Machine-learning estimates for real and hypothetical materials (not first-principles results)

We ran ML-r²SCAN with HSE06 band edges on HfRh/AlN(10$\bar{1}$0) (remark: this method failed a lab check) and found that its E$_{c}$ − E$_{F}$ at the interface is 2.60 eV.
When ZrBi/Si(110), with segregated Er is calculated with ML-r²SCAN with HSE06 band edges (remark: this method failed a lab check; 4f levels left out), the E$_{c}$ − E$_{F}$ at the interface is 0.28 eV.
When ScGa$_{3}$/SiGe(110) is calculated with ML-r²SCAN with HSE06 band edges (remark: this method failed a lab check), the E$_{c}$ − E$_{F}$ at the interface is 0.60 eV.
We ran ML-r²SCAN with HSE06 band edges on Zr3Si2 on O-terminated diamond(001) (remark: this method failed a lab check) and found that its E$_{c}$ − E$_{F}$ at the interface is 3.18 eV.
We ran ML-r²SCAN with HSE06 band edges on VPd$_{3}$/ZnS(001) (remark: this method failed a lab check) and found that its E$_{c}$ − E$_{F}$ at the interface is 1.35 eV.
When VP$_{4}$/AlN(000$\bar{1}$) is calculated with ML-r²SCAN with HSE06 band edges (remark: this method failed a lab check), the E$_{c}$ − E$_{F}$ at the interface is 2.30 eV.
When HfGa$_{2}$/GaP(001) is calculated with ML-r²SCAN with HSE06 band edges (remark: this method failed a lab check), the E$_{c}$ − E$_{F}$ at the interface is 1.01 eV.
We ran ML-r²SCAN with HSE06 band edges on Ti$_{3}$Cu$_{4}$/AlGaN$_{2}$(000$\bar{1}$) (remark: this method failed a lab check) and found that its E$_{c}$ − E$_{F}$ at the interface is 1.40 eV.